Estimates, from a fitted model

compound | ML-estimated band gap E_g [eV]
Cs0.12Rb0.88SnI3, 1.56
AuTlIS3, 1.67
Ca3.4Dy0.6Bi3, 0.28
Bi7Cl11O5, 3.19
rhombohedral Sr0.92Ca0.08Al2B2O7 (#155), 6.44
Ge0.5TePb0.5, 0.49
trigonal In32S21Sn6 (#157), 1.01
Li2CdSiSe4, 2.82
monoclinic RbGaSe3 (#14), 2.06
YAgSb4Te2O14, 3.52
InP2S7, 2.58
Cs19Hg7H19C4Se19O4, 2.25
monoclinic K3HoW3O12 (#7), 4.03
Bi0.33Sb1.67PbTe4, 0.22
NiSe0.4O1.6, 3.29
Cu0.92Pd0.08Cl2, 1.99
Mg0.96Ca0.04Cu2O2, 2.89
monoclinic Y2CoMnS0.15O5.85 (#14), 1.49
Cs1.99K0.01AgBiBr6, 2.14
K4(ZrS5)3, 2.43
Ag2CoAlO4, 2.17
Sn0.87Ge0.13Bi2Te4, 0.18
Ga7S10, 2.94
La6Tl2Hg3O13, 2.96